Crystal; Functional; Remark; Result
a-Zr₆₄Mo₂₆Nb₁₀; ML-DFT-r2SCAN; "a learned potential made the glass; the modulus is about 15% above a fully relaxed glass's"; elastic modulus 76 GPa
melt-quenched amorphous ZrO₂-HfO₂-Al₂O₃ (39.8 mol% HfO₂ and 17 mol% Al₂O₃, balance ZrO₂); ML-r²SCAN+rVV10; a learned potential made the glass; mass density 6.44 g cm⁻³
CdCN₂(011̄2) (R3̄m) deposited on NaCl(110) (Fm3̄m), fit 3; ML-r²SCAN+rVV10; this method failed a lab check; work per unit area to separate the interface into two free surfaces 0.47 J/m^2
LaCu₂ contact on 6H-SiC(0001̄); ML-r²SCAN with HSE06 band edges; this method failed a lab check; Schottky barrier to the conduction band 1.99 eV